Approximate values: calculated results with some random noise added.

This section concerns P in place of N at the interface of AlN on GaN(0001) (2.85×10¹⁴ per cm²), whose partition energy (inside AlN less inside GaN) in approximate HSE06 hybrid DFT is about 1.22 eV.
Note that the approximate HSE06 hybrid DFT energy relative to the main interface site (in place of Ge, in the interior of Si0.5Ge0.5) for Te in place of Ge or Si at the interface of Si0.5Ge0.5 on Ge(001) (1.55×10¹⁴ per cm²) (remark: the alloy is an ordered stand-in) is about -0.06 eV.
Method: approximate r2SCAN meta-GGA; property: segregation energy per defect; structure: a Σ7 twist (111) grain boundary in Rh with H in hole 1 and S in hole 3 and H for its roomy atom and P for its tight atom; value: -0.9 eV.
Based on approximate r2SCAN+rVV10 with HSE06 band edges, the hole barrier for Ir3Si4(100) on a BaB2Se6(001) substrate (remark: this method failed a lab check: a barrier's change between two metals on one substrate) is estimated at about 1.31 eV.
Within approximate r2SCAN (VASP, relaxed, k points: 4), the shift of the electron barrier for the Se-doped a-Ti0.50(Si,Ge)0.50/Si0.5Ge0.5 contact (sample 4, dopant on Ge site 3 in plane 5, with 1 Ge and 3 Si neighbors) comes to -0.63 eV.
Q: What is the approximate r2SCAN (VASP, relaxed, k points: 3) segregation energy from the bulk for Al_Si at the a-Ti0.50Si0.50/Si contact (plane 4, site 3, 4 Si neighbours, wide sample 3)? A: about -0.8 eV.
For a system consisting of Zr on In's site next to interstitial O in bixbyite In2O3 (Ia-3), the approximate r2SCAN meta-GGA binding energy (positive if they attract) (Zr_In(+1) + O_i(+1) → Zr_In–O_i(+2)) is about 0.23 eV.
The metastable transition level below conduction band (-1/-2) that approximate HSE06 hybrid DFT assigns to a V_Al center in rhombohedral perovskite AlLaO3 is about 4.2 eV.
Note on the F_O-F_O associate in magnesium oxide MgO: binding energy (positive if they attract) (F_O(+1) + F_O(+1) + 2 e⁻ → F_O–F_O(0)) with approximate HSE06 hybrid DFT is about 0.6 eV.
Evaluating the binding energy (positive if they attract) (between neutral defects) for the Sc_Ga-Ga_i associate in gallium nitride GaN (remark: the host may rearrange around Sc_Ga–Ga_i(0)) with approximate HSE06 hybrid DFT gives about 0.29 eV.
Approximate r2SCAN+rVV10 with HSE06 band edges | a PtP2(110)/PtO2(100) stack | conduction offset (film less substrate) | -0.48 eV
For the junction between the In0.5Ga0.5P layer and the underlying (001)-oriented GaAs, we find the approximate r2SCAN meta-GGA valence band offset (In0.5Ga0.5P less GaAs) to be about 0.02 eV.
With the approximate r2SCAN+rVV10 with HSE06 band edges functional, the electron barrier from the lower sheet into the upper for the 2D heterostructure WTe2/MoSeS works out to 1.56 eV.
System: Si on As's site next to a vacancy of As in zinc-blende GaAs (F-43m) (remark: v_As can rearrange into a lower defect); functional: approximate HSE06 hybrid DFT; binding energy (positive if they attract) (between neutral defects): 1.67 eV.
Using approximate r2SCAN+rVV10, we find that the work of separation for a film of Zr(0001) on FeBO3(0001) (remark: this method failed a lab check: work of separation) is 2.6 J/m².
For Sc on Hf's site next to Si on Hf's site in HfO2 (Pca21), approximate r2SCAN meta-GGA gives the binding energy (positive if they attract) (Sc_Hf(-1) + Si_Hf(-1) → Sc_Hf–Si_Hf(-2)) as about 0.09 eV.
Approximate r2SCAN meta-GGA | C on S's site next to Re on W's site in 2H-WS2 (P63/mmc) | lowest energy found relative to the nearest pair (charge -1, 4.6 Å apart) | 0.6 eV
